MgSc2O4 (Fd-3m), interstitial O, in the growth that favours it most / ML-r2SCAN with HSE06 band edges (remark: further charges may be stable) / defect formation energy of the +1 charge state for EF at the valence band edge 1.66 eV
rhombohedral Ba2 S3 Te2 Zn3 (R3c), Al(Zn) defect, at the defect's most favorable μ limit / ML-r2SCAN+rVV10 with HSE06 band edges (remark: further charges may be stable) / defect formation energy of the +1 charge state for EF at the valence band edge -0.64 eV
rhombohedral Ga3 Ni1 Se4 Te1 (R3m), Ga(Se) defect, at the defect's most favorable μ limit / ML-r2SCAN with HSE06 band edges (remark: further charges may be stable) / defect formation energy of the +1 charge state for EF at the valence band edge 1.56 eV
tetragonal sodium bismuth sulfide (I-42d), Bi(S) defect, at the defect's most favorable μ limit / ML-r2SCAN with HSE06 band edges (remark: further charges may be stable) / defect formation energy of the +1 charge state for EF at the valence band edge 0.90 eV